These calculated values have been blurred a little, so none is exact.

According to approximate r2SCAN+rVV10, the unrelaxed work of adhesion for monolayer PtSe2 on TaN(100) (remark: the sheet didn't stay whole) equals about 2.54 J m-2.
Method: approximate HSE06; property: E_mig within the (0 0 1) plane; structure: migration of the molybdenum interstitial in bulk 2H-WS₂ (charge state 0) (remark: r2SCAN's barrier changed by -0.24 eV from the smaller supercell to the larger, so it may not be converged in the cell's size; In r2SCAN, at the lowest form or the saddle, the supercell's whole layers have slid past each other by 0.3 Å, which one atom in a real crystal can't cause, so the real barrier may differ); value: 0.15 eV.
Our approximate r2SCAN+rVV10 with HSE06 band edges estimate of the barrier height for holes going from Mo₀.₇₅W₀.₂₅S₂ to PtS₂ for a PtS₂/Mo₀.₇₅W₀.₂₅S₂ van der Waals heterostructure (remark: this method failed a lab check: barrier for holes) is 0.87 eV.
Within the approximate r²SCAN approximation, the acceptor level (0/-1) above Ev for a defect pair of fluorine substituting for carbon and vanadium substituting for silicon in 4H-SiC takes the value about 2.34 eV.
Applied to Fe replacing Ga or In at the interface of In₀.₅Ga₀.₅P grown on GaAs(001) (1.56·10¹⁴ at./cm²), approximate r²SCAN gives the shift of the VBO and CBO (In₀.₅Ga₀.₅P − GaAs) as 0.06 eV.
With the approximate r2SCAN+rVV10 with HSE06 band edges functional, the barrier height for holes going from WTeS to HfSe₂ for a HfSe₂/WTeS van der Waals heterostructure (remark: this method failed a lab check: barrier for holes) works out to about 0.30 eV.
Approximate r²SCAN segregation energy from bulk Si for Pb in place of Ge or Si at the interface of Si0.5Ge0.5 on Si(001) (1.69×10¹⁴ per cm²) (remark: the alloy is an ordered stand-in): about -0.07 eV.
The approximate HSE06 functional places the binding energy of the complex (Fermi level at the conduction band minimum, positive if bound) for the germanium–hafnium complex (Ge_Al–Hf_Al) in wurtzite AlN (P6₃mc) at about 1.0 eV.
